Estimates, from a fitted model

Columns: ML-estimated thermal conductivity [W/(cm K)]; ML-estimated Debye θ [K]
TlLi$_9$Te$_5$ (R$\bar{3}$c): 0.0147, 230
Na$_2$Ca$_4$GdAl$_3$O$_{11}$: 0.0191, 520
Cd$_{0.91}$Be$_{0.09}$Se: 0.0283, 190
TiSbRh (F$\bar{4}$3m): 0.144, 330
K$_2$Mg$_5$As$_4$: 0.0331, 310
Li$_{0.92}$Rb$_{0.08}$I: 0.0080, 180
Lu$_3$In$_4$Ni$_8$: 0.229, 280
Re$_3$S$_4$Br: 0.0218, 170
Ag$_8$SiO$_6$: 0.0107, 190
Hg5STe4: 0.0063, 140
Yb0.59Sc1.41Si2O7: 0.051, 600
Mn$_{0.96}$Mg$_{0.04}$AsSe$_3$: 0.0293, 190
Y$_2$Se$_3$: 0.0259, 250
SiCdF6 (R-3): 0.0320, 310
BaNa$_2$GeO$_4$ (I222): 0.0213, 360
K$_2$AlSi$_2$O$_6$Cl: 0.0223, 450
Ba$_{0.7}$F$_2$Sr$_{0.3}$: 0.0311, 300
Zr$_{1.12}$Ir$_{0.98}$Ge$_{0.63}$Sb$_{0.27}$: 0.051, 290
Be2RuI3Cl4: 0.0158, 150
K$_2$H$_5$C$_6$SBr$_{0.9}$F$_{0.1}$O$_5$: 0.0142, 240
Cs$_3$VSe$_4$: 0.0061, 120
Sn0.93Se1.86Te0.14: 0.0268, 180
CaTm$_2$Ni$_2$P$_4$: 0.110, 370
Nb$_4$GeTe$_4$ (Pbam): 0.0125, 230